Machine-learning estimates, not calculations

## monoclinic HfO2, interstitial Ag [0]
ML-estimated HSE06 results
activation energy for migration: 2.04 eV

## 4H-SiC, vanadium interstitial adjacent to Ge on the Si site
ML-DFT-HSE06 results
binding energy (positive if they attract) (Fermi level at the conduction band's bottom): 0 eV